These calculated values have been blurred a little, so none is exact

Q: What does approximate DFT-HSE06 give for a Si dopant on a Hf site complexed with a Si dopant on a Hf site in monoclinic hafnia in P2_1/c?
A: The binding energy (positive if they attract) (Si_Hf(-1) + Si_Hf(-1) → Si_Hf–Si_Hf(-2)) is 0.36 eV.